Values estimated by a neural network for known or invented materials (not calculations).

Task: estimate the ML-DD-RSH-CAM result for H(C) in C₁₄H₁₁NO₂ (space group No. 2) (remark: further charges may be stable).
Answer: donor ionization energy (+1/0) 3.00 eV

Task: estimate the ML-r2SCAN result for Ti₄Sc₂Ca (space group No. 71).
Answer: interband part of Im ε(ω) at a photon energy of 1.25 eV 29.7